At the ML-r2SCAN+rVV10 level, amorphous Ta38As16Sb18S28 (remark: a learned potential made the glass) shows a density of 8.80 g/cm³.
According to ML-r2SCAN+rVV10, amorphous Ta52Si36Ti12 oxide (remark: a learned potential made the glass) has a density of 5.25 g/cm³.
At the ML-r2SCAN+rVV10 level, amorphous Ti₀.₇₉Sc₀.₂₁O₁.₈₉₅ (remark: a learned potential made the glass) shows a density of 3.93 g/cm³.
At the ML-r2SCAN+rVV10 level, amorphous Ga65Zn35 oxynitride with 58% N (remark: a learned potential made the glass) shows a density of 5.35 g/cm³.
According to ML-DFT-r2SCAN, amorphous Fe₅₇Si₄₃ (remark: a learned potential made the glass) has a density of 6.24 g/cm³.
According to ML-r2SCAN+rVV10, amorphous Hf₀.₆Y₀.₂₄Si₀.₁₆O₁.₈₈ (remark: a learned potential made the glass) has a density of 7.39 g/cm³.
According to ML-DFT-r2SCAN, amorphous B₉C₁₆P₂₃Si₅₂ (remark: a learned potential made the glass) has a density of 3.72 g/cm³.
At the ML-r2SCAN+rVV10 level, amorphous Ba₀.₄₄Zn₀.₂₈Si₀.₂₈O₁.₂₈ (remark: a learned potential made the glass) shows a density of 4.80 g/cm³.